Machine-learning estimates (not simulated directly)

We ran ML-r2SCAN with HSE06's shift on a-Ge₁₁P₂₇Se₆₂ (at.%) (remark: a learned potential made the glass; this method failed a lab check) and found that its estimated Tauc gap is 1.7 eV. When an Ir(001) coating on GaN(11−20) (wurtzite structure) is calculated with ML-r2SCAN+rVV10 with HSE06 band edges, the electron barrier is 1.5 eV. When the In₀.₂₅Ga₀.₇₅As₀.₃₁₂₅P₀.₆₈₇₅–GaPSb (Sb content 12.5%) heterointerface on a (001) GaAs substrate is calculated with ML-HSE06 + spin-orbit coupling (remark: this method failed a lab check), the electron barrier from the first layer into the second is 0.0 eV. We ran ML-r2SCAN on Bi₂Sn₃In₈ [P-6m2] and found that its estimated band gap is 0.0 eV. When ordered TaSiSe₀.₅S₀.₅ [P4/nmm] is calculated with ML-HSE06, the estimated band gap is 0.0 eV. We ran ML-r2SCAN+rVV10 on the (010) surface of Ba2Sn2Se3S3 [Pmm2] and found that its surface energy is 0.4 J/m2. When the Ba₀.₅Sr₀.₅TiO₃–SrZr₀.₂₅Sn₀.₇₅O₃ heterointerface on a (001) SrTiO₃ substrate is calculated with an ML model of a dielectric-dependent hybrid + spin-orbit coupling (remark: this method failed a lab check), the electron barrier from the first layer into the second is 1.5 eV. We ran ML-r2SCAN+rVV10 with HSE06 band edges on single-layer BiOBr contacted by Ti(0001) (remark: this method failed a lab check) and found that its electron barrier is -0.3 eV. We ran ML-r2SCAN on MgSr₂Ba₂ [I4/mmm] and found that its estimated band gap is 0.0 eV. We ran ML-r2SCAN+rVV10 on monolayer ZrSe2 on HfTe2 and found that its unrelaxed work of separation is 0.2 J/m². When a Mo₃Sr gate electrode on a-SiO₂ is calculated with ML-r2SCAN (remark: a learned potential made the glass), the unrelaxed work of separation is 2.2 J/m². When the (111) surface of Ir5Ni3 [Fmmm] is calculated with ML-r2SCAN, the work function is 5.0 eV. When Sn₂AlTi₈ [C2/m] is calculated with ML-r2SCAN, the shear modulus is 53 GPa. We ran ML-r2SCAN+rVV10 on a-HfO₂–ZrO₂–Y₂O₃ (43.8 mol% HfO₂, 37.9 mol% ZrO₂, 18.3 mol% Y₂O₃) (remark: a learned potential made the glass) and found that its density is 6.9 g/cm³. We ran ML-r2SCAN+rVV10 on amorphous La46Zr33Al21 oxide (remark: a learned potential made the glass) and found that its Young's modulus is 102 GPa. When Al₂MgSiN₄ [Cm] (temperature: 300) is calculated with ML-r2SCAN, the mean lattice thermal conductivity with one isotope of each element at 300 K by the Boltzmann equation in r2SCAN is 112 W/(m K). When amorphous Ge54Zn24Mg22 oxide is calculated with ML-r2SCAN+rVV10 (remark: a learned potential made the glass), the Young's modulus is 84 GPa. When a (10-110) slab of Zn₉Sc₂Y [R-3m] is calculated with ML-r2SCAN, the surface energy is 1.4 J/m2. When rhombohedral NaTlO₂(10-14) contacted by hexagonal V₂AlC(0001) is calculated with ML-r2SCAN+rVV10 with HSE06 band edges (remark: this method failed a lab check), the electron barrier is -0.5 eV. When ordered BaPd₂As₁.₅P₀.₅ [P-4m2] is calculated with ML-r2SCAN, the plasma frequency is 3.8 eV. When Ca2MgWN4 [Pmn21] is calculated with ML-r2SCANh, the electronic permittivity is 4.5. We ran ML-r2SCAN on N and Si on each other's sites in Ca5Si3N [P63/mcm] (charge: 0) and found that its energy to exchange two nearby atoms is 2.4 eV. When Nb₆C₅/3C-SiC(100) is calculated with ML-r2SCAN with HSE06 band edges (remark: this method failed a lab check), the electron barrier is 0.3 eV. We ran ML-r2SCAN on Nb3Pt on Ge(110) and found that its interface energy is 0.7 J/m².